Compound & Theory & Remark & E [GPa] \\
\hline
non-crystalline Fe$_{50}$Co$_{27}$B$_{23}$ (at.%) & ML-r2SCAN & a learned potential made the glass; the modulus is about 15% above a fully relaxed glass's & 185 \\
non-crystalline Ni$_{91}$B$_{9}$ (at.%) & ML-r2SCAN & a learned potential made the glass; the modulus is about 15% above a fully relaxed glass's & 126 \\
non-crystalline Co$_{78}$Zr$_{22}$ (at.%) & ML-r2SCAN & a learned potential made the glass; the modulus is about 15% above a fully relaxed glass's & 133 \\
amorphous Si73Ta21Zr6 oxynitride with 73% N & ML-r2SCAN+rVV10 & a learned potential made the glass & 177 \\
ZrO$_{2}$–MgO–Y$_{2}$O$_{3}$ glass (66.7 mol% ZrO$_{2}$, 29.2 mol% MgO, 4.2 mol% Y$_{2}$O$_{3}$) & ML-r2SCAN+rVV10 & a learned potential made the glass & 135 \\
non-crystalline Co$_{68}$Si$_{6}$B$_{26}$ (at.%) & ML-r2SCAN & a learned potential made the glass; the modulus is about 15% above a fully relaxed glass's & 199 \\
Ti$_{8}$Se$_{92}$ glass (at.%) & ML-r2SCAN+rVV10 & a learned potential made the glass & 13.5 \\
amorphous Ni76Zr24 oxide & ML-r2SCAN+rVV10 & a learned potential made the glass & 116 \\
Si$_{54}$N$_{41}$O$_{5}$ glass (at.%, ρ = 2.537 g/cm³) & ML-r2SCAN+rVV10 & a learned potential made the glass & 166 \\
non-crystalline Ni$_{50}$Al$_{31}$B$_{8}$P$_{11}$ (at.%) & ML-r2SCAN & a learned potential made the glass; the modulus is about 15% above a fully relaxed glass's & 140 \\
SiO$_{2}$–La$_{2}$O$_{3}$–K$_{2}$O glass (83.7 mol% SiO$_{2}$, 12.2 mol% La$_{2}$O$_{3}$, 4.1 mol% K$_{2}$O) & ML-r2SCAN+rVV10 & a learned potential made the glass & 61 \\
La$_{2}$O$_{3}$–MgO–ZrO$_{2}$ glass (62.6 mol% La$_{2}$O$_{3}$, 26 mol% MgO, 11.4 mol% ZrO$_{2}$) & ML-r2SCAN+rVV10 & a learned potential made the glass & 84 \\
Co$_{55}$H$_{45}$ glass (at.%, ρ = 2.624 g/cm³) & ML-r2SCAN+rVV10 & a learned potential made the glass & 268 \\
amorphous Al69Ta31 oxynitride with 25% N & ML-r2SCAN+rVV10 & a learned potential made the glass & 155 \\
Sn$_{35}$Ga$_{9}$Se$_{56}$ glass (at.%) & ML-r2SCAN+rVV10 & a learned potential made the glass & 25.8 \\
SiO$_{2}$–Al$_{2}$O$_{3}$ glass (74.2 mol% SiO$_{2}$, 25.8 mol% Al$_{2}$O$_{3}$) & ML-r2SCAN+rVV10 & a learned potential made the glass & 83 \\
As$_{44}$Te$_{15}$S$_{41}$ glass (at.%) & ML-r2SCAN+rVV10 & a learned potential made the glass & 16.7 \\
amorphous Sn67As33 oxide & ML-r2SCAN+rVV10 & a learned potential made the glass & 96 \\
TeO$_{2}$–BaO glass (71 mol% TeO$_{2}$, 29 mol% BaO) & ML-r2SCAN+rVV10 & a learned potential made the glass & 34.0 \\
HfO$_{2}$–SiO$_{2}$–Al$_{2}$O$_{3}$–Lu$_{2}$O$_{3}$ glass (50.6 mol% HfO$_{2}$, 28.9 mol% SiO$_{2}$, 11.4 mol% Al$_{2}$O$_{3}$, 9 mol% Lu$_{2}$O$_{3}$) & ML-r2SCAN+rVV10 & a learned potential made the glass & 119 \\
non-crystalline Fe$_{85}$Mo$_{8}$B$_{7}$ (at.%) & ML-r2SCAN & a learned potential made the glass; the modulus is about 15% above a fully relaxed glass's & 151 \\
amorphous H47Si15Se22Ba16 & ML-r2SCAN+rVV10 & a learned potential made the glass & 31.0 \\
non-crystalline W$_{66}$Nb$_{17}$Sc$_{17}$ (at.%) & ML-r2SCAN & a learned potential made the glass; the modulus is about 15% above a fully relaxed glass's & 144 \\
Ti$_{0.68}$B$_{0.32}$O$_{0.68}$N$_{0.77}$ glass & ML-r2SCAN+rVV10 & a learned potential made the glass & 143 \\
Ge$_{16}$Sb$_{6}$Te$_{37}$Se$_{41}$ glass (at.%) & ML-r2SCAN+rVV10 & a learned potential made the glass & 16.8 \\
amorphous B51Ga26Al23 oxide & ML-r2SCAN+rVV10 & a learned potential made the glass & 71 \\
Ta$_{44}$Mo$_{13}$B$_{43}$ glass (at.%) & ML-r2SCAN & a learned potential made the glass; the modulus is about 15% above a fully relaxed glass's & 276 \\
SiO$_{2}$–Li$_{2}$O–P$_{2}$O$_{5}$–WO$_{3}$ glass (61 mol% SiO$_{2}$, 11.6 mol% Li$_{2}$O, 10.4 mol% P$_{2}$O$_{5}$, 17.1 mol% WO$_{3}$) & ML-r2SCAN+rVV10 & a learned potential made the glass & 52.3 \\
amorphous Al60Si17Zr14Sr9 oxide & ML-r2SCAN+rVV10 & a learned potential made the glass & 113 \\
amorphous Si63Zr23B14 oxide & ML-r2SCAN+rVV10 & a learned potential made the glass & 62 \\
Al$_{0.74}$Hf$_{0.26}$O$_{0.4}$N$_{0.82}$ glass & ML-r2SCAN+rVV10 & a learned potential made the glass & 190 \\
HfO$_{2}$–Al$_{2}$O$_{3}$–SrO glass (61.3 mol% HfO$_{2}$, 22.7 mol% Al$_{2}$O$_{3}$, 16 mol% SrO) & ML-r2SCAN+rVV10 & a learned potential made the glass & 129 \\